Approximate values from a learned model for real and hypothetical materials

We ran ML-r2SCAN with HSE06's shift on melt-quenched amorphous Se<sub>0.73</sub>P<sub>0.27</sub> (remark: a learned potential made the glass; this method failed a lab check) and found that its estimated Tauc band gap is 1.64 eV.
We ran ML-HSE06 hybrid DFT on VZnSi3NiO10 (space group C2/c) and found that its estimated energy gap is 3.35 eV.
We ran ML-r2SCAN meta-GGA on TlPdSe2S (space group P-1) and found that its estimated energy gap is 0.29 eV.
When a (102)-oriented CuU<sub>3</sub>O<sub>10</sub> surface (space group P-1, No. 2) is calculated with ML-r2SCAN meta-GGA, the VBM depth below vacuum is 6.80 eV.
When P63cm YInO3(10-10) on Fm-3m CaTe(100) is calculated with ML-r2SCAN+rVV10 with HSE06 band edges, the valence-band offset (YInO<sub>3</sub> minus CaTe) is -2.76 eV.
When LaAgSe<sub>2</sub> (space group Cc, No. 9) is calculated with ML-HSE06 hybrid DFT, the estimated energy gap is 1.99 eV.
We ran ML-r2SCAN meta-GGA on the Al<sub>2</sub>O<sub>3</sub>–Zr<sub>3</sub>V interface (remark: a learned potential made the glass; this method failed a lab check) and found that its EWF is 3.65 eV.
We ran ML-r2SCAN meta-GGA on Ca as a dilute alloying solute in iron (space group P6<sub>3</sub>/mmc, No. 194) and found that its enthalpy of dissolution of the solute from its elemental form is 2.95 eV.
We ran ML-r2SCAN+rVV10 on melt-quenched amorphous Se<sub>0.78</sub>Ga<sub>0.13</sub>Sn<sub>0.09</sub> (remark: a learned potential made the glass) and found that its Young's modulus E is 18.9 GPa.
When MgZnAgPd<sub>5</sub> (space group R3, No. 146) is calculated with ML-r2SCAN meta-GGA, the Drude plasma frequency is 4.44 eV.
We ran ML-r2SCAN+rVV10 on melt-quenched amorphous Si<sub>0.63</sub>P<sub>0.29</sub>Y<sub>0.08</sub>O<sub>x</sub> (remark: a learned potential made the glass) and found that its dens. is 2.51 g/cc.
We ran ML-r2SCAN+rVV10 on HgCd<sub>2</sub>BeTe<sub>4</sub> (space group I-42m, No. 121) and found that its estimated energy gap is 1.17 eV.
We ran an ML model of a dielectric-dependent hybrid + SOC on the interface of SrGe<sub>0.75</sub>Zr<sub>0.25</sub>O<sub>3</sub> with PbSnO<sub>3</sub> on KTa<sub>0.5</sub>Sb<sub>0.5</sub>O<sub>3</sub>(001) (remark: this method failed a lab check) and found that its conduction-band offset (PbSnO<sub>3</sub> minus SrZr<sub>0.25</sub>Ge<sub>0.75</sub>O<sub>3</sub>) is -0.85 eV.
When Ba<sub>14</sub>Np<sub>3</sub>Te<sub>3</sub>IrF<sub>50</sub> (space group P-1, No. 2) is calculated with ML-HSE06 hybrid DFT, the estimated energy gap is 2.27 eV.
We ran ML-r2SCAN meta-GGA on the (001) surface of BeInAlSnP4 (space group I-4) and found that its surface energy γ is 1.07 J m-2.
When Cs<sub>3</sub>InP<sub>2</sub> (space group Ibam, No. 72) is calculated with ML-r2SCAN meta-GGA, the high-frequency dielectric constant ε<sub>∞</sub> (r2SCAN) is 6.02.
We ran ML-r2SCAN+D3 on melt-quenched amorphous Se<sub>0.52</sub>Ge<sub>0.2</sub>Ga<sub>0.2</sub>Sb<sub>0.08</sub> (remark: a learned potential made the glass) and found that its per-atom formation energy is -0.32 eV atom⁻¹.
When RbLiAl<sub>2</sub>Cl<sub>8</sub> (space group R-3, No. 148) is calculated with ML-r2SCAN+rVV10, the effective mass (holes) is 8.2 m₀.
When ZrSc<sub>4</sub>Al<sub>4</sub>N<sub>9</sub> (space group Pmc2<sub>1</sub>, No. 26) is calculated with ML-r2SCAN meta-GGA, the resistivity ρ at 300 K is 35.8 μΩ-cm.
When the point defect V<sub>O</sub> (q = 0) in Hf<sub>5</sub>Si<sub>3</sub>Ge<sub>5</sub>O<sub>26</sub> (space group C2, No. 5) (O-rich) is calculated with ML-r2SCAN meta-GGA, the E<sub>f</sub> is 3.68 eV.
We ran an ML model of the study of adsorption in HSE06+D4 (starting from r2SCAN's structures) on a (111)-oriented WRh surface (space group Cmcm, No. 63) and found that its adsorption energy ΔE_N calculated with HSE06+D4 is -1.82 eV.
We ran ML-r2SCAN+rVV10 on Ru(0001) (P6<sub>3</sub>/mmc) on top of YBO<sub>3</sub>(100) (Cmcm) (remark: this method failed a lab check) and found that its W<sub>sep</sub> is 1.31 J m-2.
We ran ML-r2SCAN+rVV10 on Al<sub>3</sub>SbTe<sub>4</sub>W<sub>2</sub>S<sub>3</sub> (space group P-1, No. 2) (temperature: 300) and found that its isotropic average of the lattice thermal conductivity tensor at room temperature without isotopic disorder (phonon Boltzmann equation, r2SCAN meta-GGA) is 11.6 W/m-K.
When NaSbO3/CaHfO3 on CaTi0.75Ge0.25O3(001) is calculated with an ML model of a dielectric-dependent hybrid + SOC (remark: this method failed a lab check), the conduction-band offset (CaHfO<sub>3</sub> minus NaSbO<sub>3</sub>) is 3.47 eV.